| formula | symmetry | functional | distance to the next valence band [eV] |
|---|---|---|---|
| Sb2O2(GeO3) | Cm | ML-r2SCAN+rVV10 | 0.697 |
| GaV₃O₉ | Amm2, orthorhombic | ML-r2SCAN | 0.015 |
| Rb4Mg3Cl10 | I4/mmm | ML-r2SCAN+rVV10 | 0.002 |
| Cs₂PaOCl₅ | I4mm, tetragonal | ML-r2SCAN | 0.000 |
| SmBiO₃ | R3̄, rhombohedral | ML-r2SCAN | 0.156 |
| B3 AlSb | - | ML-r2SCAN | 0.000 |
| CH4 | P212121 | ML-r2SCAN+rVV10 | 0.001 |
| BaGa₂O₄ | P4̄3m, cubic | ML-r2SCAN | 0.000 |
| TlAc(CO₃)₂ | R3̄, rhombohedral | ML-r2SCAN | 0.333 |
| Rb3ScF6 | P21/c | ML-r2SCAN | 0.000 |
| Na₂MgGe₂Te₂S₄ | Pmn2₁, orthorhombic | ML-r2SCAN | 0.011 |
| RbCsAgBi | Amm2 | ML-r2SCAN+rVV10 | 0.283 |
| C₁₅H₁₀F₂P₂O₅ | Pc, monoclinic | ML-r2SCAN+rVV10 | 0.002 |
| Rb₂Hg₂PdF₈ | C2/m, monoclinic | ML-r2SCAN+rVV10 | 0.206 |
| AgIrPbH6 | F-43m | ML-r2SCAN | 0.589 |
| C₆H₄Ag₂PNO₆ | P2₁, monoclinic | ML-r2SCAN+rVV10 | 0.014 |
| TlNbO2Cl2 | Amm2 | ML-r2SCAN+rVV10 | 0.444 |
| Sb(O₃)₃ | P1̄, triclinic | ML-r2SCAN+rVV10 | 0.107 |
| K2Ag2GeS4 | P2/c | ML-r2SCAN | 0.058 |
| HgTi2O5 | Cmcm | ML-r2SCAN | 0.072 |
| NaBi(SeO₃)₂ | Pna2₁, orthorhombic | ML-r2SCAN | 0.001 |
| Na₄CaGaCl₉ | Cmcm, orthorhombic | ML-r2SCAN | 0.001 |
| Si9H10ClNO | P-1 | ML-r2SCAN+rVV10 | 0.048 |
| Ba₂H₃I | P3̄m1, trigonal | ML-r2SCAN | 1.419 |
| K2InAlO4 | I-4 | ML-r2SCAN | 0.068 |
| Al₄SiO₈ | P4̄m2, tetragonal | ML-r2SCAN | 0.137 |
| Na₄Li₆Mo₅O₂₀ | Fmmm, orthorhombic | ML-r2SCAN | 0.001 |
| Al₃AsO₆ | Cmc2₁, orthorhombic | ML-r2SCAN | 0.013 |
| Mg₂CdF₆ | C2/m, monoclinic | ML-r2SCAN+rVV10 | 0.070 |
| C₅H₄Br₂S₄ | P2₁/c, monoclinic | ML-r2SCAN+rVV10 | 0.000 |
| Ba₂SrMg₃Te₆ | C2/m, monoclinic | ML-r2SCAN+rVV10 | 0.143 |
| Cs₃K₃HgF₈ | R3̄m, rhombohedral | ML-r2SCAN | 0.003 |